Calculated results with some random noise added

At the approximate HSE06 level, an extra H atom between lattice sites with H at an interstitial site as its nearest neighbour in wurtzite GaN shows a pair binding energy at total charge +2 of 0.01 eV.
At the approximate HSE06 level, Be on Ga's site next to N on O's site in β-Ga2O3 shows a binding energy (positive if they attract) (Fermi level at the conduction band's bottom) of -0.74 eV.
According to approximate HSE06, a complex of Ti at a site normally held by In and Ga on the In sublattice at nearest-neighbour separation in bixbyite In2O3 has a binding energy (positive if they attract) (Fermi level at the host's own trapped hole's level) of -0.23 eV.
At the approximate HSE06 level, the N_O-Y_Zr complex in Hf0.5Zr0.5O2 in hafnia's polar orthorhombic form, with Hf and Zr in alternate (001) planes shows an energy lowering upon pairing, N_O(+2) + Y_Zr(-1) → N_O–Y_Zr(+1) of 0.16 eV.